Ca4Sc4Te7SF4 (space group P-4, tetragonal); ML-r2SCAN shifted to the HSE06 gap; refractive index extrapolated to infinite wavelength 2.77